AcAsO4 [P21/c], point defect Eu_Ac, under the most favorable growth conditions for the defect by ML-r2SCAN with HSE06 band edges (remark: further charges may be stable) => formation energy (EF = Eg/2) 0.22 eV
amorphous Ge–As–Sb–Te (15 at.% Ge, 60 at.% As, 7 at.% Sb and 18 at.% Te) by ML-r2SCAN+D3 (remark: a learned potential made the glass) => predicted Eg excluding tail states 1.16 eV
amorphous SiO2–HfO2 dielectric stack incorporating a layer of Rb–Po–O with cation fractions of 75% Rb and 25% Po by ML-r2SCAN (remark: a learned potential made the glass; this method failed a lab check; the HfO2 is largely crystalline) => ΔVth -1.803 V
a-Al2Cd2O5 on top of Si by ML-r2SCAN with hybrid band edges (remark: a learned potential made the glass; this method failed a lab check) => conduction band offset (CBO, Al2Cd2O5 relative to Si) -0.45 eV
ScB2(10−11)/Sc(0001) interface by ML-r2SCAN+rVV10 (remark: this method failed a lab check) => work of separation 3.22 J m-2
Pt2Ru2Sc7Zr [Pm-3m] by ML-r2SCAN => ΔEf -0.70 eV per atom
LaOCl(001)/Pd(001) interface by ML-r2SCAN+rVV10 (remark: this method failed a lab check) => work of separation 0.77 J m-2
KEuNiO3 [P-1] by ML-HSE06 => optical dielectric constant 3.75